Estimates from a network trained on simulations for possibly hypothetical materials (not calculations).

## FeCu2Cr5 in I4/mcm
ML-DFT-r2SCAN results
E_coh with spin-orbit coupling: 3.56 eV per atom